Formula	Symmetry	Functional	Estimated electronic band gap [eV]
Fe2O2S	P-3m1	ML-HSE06	1.66
ordered GeSe0.75S0.25	Pmn21	ML-HSE06	1.06
Na3Sb2Br9	P-3m1	ML-GW (G₀W₀@r²SCAN)	3.52
Co2Sb	Fd-3m	ML-HSE06	0.00